Output of a DFT surrogate:

According to ML-r2SCAN with HSE06's shift, Si0.57Al0.16P0.15La0.12O1.935 glass (remark: a learned potential made the glass; this method failed a lab check) has an estimated Tauc gap of 6.80 eV.